Na$_{3}$B$_{7}$O$_{12}$ (space group P$\bar{1}$), (11$\bar{2}$) slab by ML-r²SCAN => ionisation energy 6.10 eV
Ge$_{0.875}$Si$_{0.125}$/Ge$_{0.8125}$Si$_{0.1875}$ on Ge(110) by ML-HSE06+SOC (remark: this method failed a lab check) => valence band lineup (first layer measured from the second layer) 0.04 eV
a-B$_{30}$H$_{7}$Zr$_{63}$ (2.732 g/cm3) by ML-r2SCAN+rVV10 (remark: a learned potential made the glass) => E 151 GPa
ErMg(110)/tetragonal BaTiO$_{3}$(100) by ML-r2SCAN+rVV10 (remark: this method failed a lab check) => work of separation 2.79 J/m²